ML estimates for known or invented materials:

Zr5Ga4O (Immm) by ML-DFT (r2SCAN) → real permittivity ε′ at 633 nm 3.8
monoclinic ordered AgInTe0.5Se1.5 (#5), T = 300 K by ML-r2SCAN+rVV10 → heat-capacity-weighted anharmonic linewidth (% of frequency) 6.27
monoclinic InSb3V6O24 (#7) by ML-r2SCAN shifted to the HSE06 gap → long-wavelength refractive index 1.95
Zr3Cu4Fe6 (I4/mmm) by ML-DFT (r2SCAN) → imaginary part of the dielectric function at 633 nm 22.4
SrRhGa2 (R-3m) by ML-DFT (r2SCAN) → compressional wave velocity 4.25 km s⁻¹
orthorhombic Mn2TeO3F2 (#62) by ML-r2SCAN+U → elastic constant C33 114 GPa
hexagonal MnTi5Sb3 (#193) by ML-DFT (r2SCAN) (remark: probably metallic, and in good metals electrons carry most of the heat) → amorphous limit of the lattice thermal conductivity 0.92 W/(m·K)
Zr12Sc2Nb3B2Ru5 (Cm) by ML-DFT (r2SCAN) → average sound velocity 2.98 km s⁻¹